Formula; Symmetry; Case; Functional; Remark; Result
monoclinic MgSn2Bi; P21/c; -; ML-r2SCAN+rVV10; -; wavelength (dip in reflectance) 523 nm
monoclinic U4MnW; C2/m; -; ML-r²SCAN; -; mean sound speed 2.2 km/s
Cu2CdGeTe4; I-42m; Cd on Cu's site, in the growth that favours it most; ML-r2SCAN+rVV10 with HSE06 band edges; further charges may be stable; formation energy with Fermi level at valence band top (charge +1) 0.1 eV
hexagonal Mn3C2O; P63/mmc; -; ML-r²SCAN; -; volume 9.5 Å³ per atom